Neural-network predictions (not calculations)

ML-r²SCAN predicts that the (31$\bar{1}$) Zn$_{2}$Hf$_{4}$O surface (C2/m) has a γ$_{surf}$ of 1.77 J/m^2.
ML-r²SCAN predicts that a neutral O-site vacancy ($\mathrm{V_{O}}$) in Li$_{2}$RbBO$_{3}$ (Pnma) (O-rich conditions) has an energy of formation of 6.46 eV.
ML-r²SCAN gives the (011) surface plane of K4ZnSeS2 (P2_1) a γ$_{surf}$ of 0.23 J/m^2.
ML-r2SCAN+rVV10 predicts that BaTl$_{2}$Se$_{2}$ (R$\bar{3}$m) (temperature: 300) has an isotope-pure κ$_{ph}$ at room temperature, averaged over directions (BTE, r2SCAN) of 1.01 W m-1 K-1.
ML-HSE gives Ba10CaAc3Ag2Sb11 (P21) an ε$_{inf}$ of 10.0.
ML-r2SCAN with HSE06's shift gives Ti$_{0.59}$Ge$_{0.36}$Ta$_{0.05}$O$_{x}$ glass (remark: a learned potential made the glass; this method failed a lab check) a predicted Tauc optical gap of 4.29 eV.
ML-r²SCAN gives Cs3GaO3 (P21/c) an electron effective mass of 0.40 m_e.
ML-r2SCAN+rVV10 predicts that Si$_{0.52}$S$_{0.27}$Ge$_{0.21}$ glass (remark: a learned potential made the glass) has a density ρ of 3.09 g cm⁻³.
ML-r²SCAN gives Al$_{8}$AuAg$_{2}$ (C2/m) a plasma frequency ω$_{p}$ of 6.08 eV.
an ML model of a dielectric-dependent hybrid with spin–orbit coupling predicts that the interface of PbTiO$_{3}$ with Ca$_{0.5}$Pb$_{0.5}$SnO$_{3}$, coherently strained to (001)-oriented SrTiO$_{3}$ (remark: this method failed a lab check) has a barrier height for holes going from PbTiO$_{3}$ to Ca$_{0.5}$Pb$_{0.5}$SnO$_{3}$ of 0.30 eV.
an ML model of a learned potential gives Al$_{0.83}$Sr$_{0.15}$Si$_{0.02}$O$_{x}$ glass a density ρ of 3.17 g cm⁻³.
an ML model of the study of a defect (r2SCAN, against HSE06's band edges, with one trapped carrier's self-interaction removed) gives a S atom occupying an O lattice site ($\mathrm{S_{O}}$) in MgCa$_{2}$O$_{3}$ (P$\bar{3}$m1) (remark: further charges may be stable) a defect formation energy at mid-gap under the most favorable growth conditions of 1.91 eV.